# Machine-learning estimates for possibly hypothetical materials

Calculations on Se migration by the vacancy mechanism in InHf2Se4 (space group P2/m) (path: the easiest) with ML-r²SCAN+rVV10 on a learned potential's paths yield a migration barrier of 1.3 eV.